However they are worded, all statements below give machine-learned estimates of the named method's results, not calculations or measurements. Some random noise has been added.

What does ML-r²SCAN give for the bulk-to-interface transfer energy (dopant energy at the best interface site minus that in the semiconductor) of a single Hf interstitial placed at the Hf$_5$Si$_3$-on-Ge(100) interface (remark: an idealized interface)? -3.63 eV.
Entry for the Ir$_2$Si/SiGe(100) interface with Mo at an interstitial site (remark: an idealized interface): ML-r²SCAN segregation energy (dopant energy at the best interface site minus that inside the semiconductor) = -1.7 eV.
ML-HSE puts the incremental binding energy (separate cluster and interstitial minus the combined complex, all neutral) for a single InV defect in Ge (germanium) after capturing the Cu_i defect at 3.0 eV.
Q: What is the ML-HSE neutral-interstitial binding energy for the Si3V cluster in diamond-cubic Ge (Fd-3m) after capturing the Cl_i defect? A: about 2.9 eV.
For the relaxed work of separation (cost per unit area of detaching the film, with the impurity on the more favourable face) for Ag(111) on Al-ended Ti$_2$AlC(0001) with Cl at a coverage of 0.44 ML trapped beneath the film (remark: this method has passed no lab check, and failed one on pairs that react), the ML-r2SCAN+rVV10 value is 0.6 J/m^2.
The ML-HSE value of the binding energy (positive if they attract) (between neutral defects) for Al on Ge's site next to interstitial vanadium in diamond-cubic Ge (Fd-3m) is 1.2 eV.
In ML-HSE, the interstitial-to-cluster binding energy associated with diamond cubic silicon containing the H_i defect attached to the C4V cluster (remark: all defects neutral) is 3.3 eV.
When Gd on SiGe(100) with the Cl interstitial at the interface (remark: an idealized interface) is treated with ML-r²SCAN, the segregation energy per dopant atom is -7.0 eV.
When an interface holding O at an areal density of 2.9 nm^-2 between Pb(111) and La$_2$SiO$_5$(100) (remark: not checked against measurements) is treated with ML-r²SCAN, the relaxed work of separation is 0.6 J/m^2.
System: a single ZnIn2V defect in Ge; functional: ML-HSE; total neutral-cluster binding energy: 3.0 eV.
[ML-r²SCAN] The interfacial segregation energy for VPt (relaxed from COD 1538690) on SiGe(110) with an interstitial Mo atom at the interface (remark: an idealized interface) is -1.9 eV.
ML-r2SCAN+rVV10 predicts the work of separation for the Pt(001)/PtCoO$_2$(11$\bar{2}$0) stack with 6.9e14 S atoms per square centimetre between the layers (remark: this method has passed no lab check, and failed one on pairs that react) to be 1.59 J/m^2.
Note that the ML-r²SCAN dopant segregation energy (best interface site relative to the semiconductor interior, negative if the interface is preferred) for Sb at a site normally held by Si at the interface of Cu on Si(100) (remark: an idealized interface) is -0.77 eV.
With ML-r2SCAN+rVV10, the separation energy per unit area (after relaxation, impurity kept on the side that minimizes the energy) for Mo(110) on Mo$_2$N(001) with Mg at 13.9 atoms per nm² trapped beneath the film (remark: this method has passed no lab check, and failed one on pairs that react) is 3.0 J/m^2.
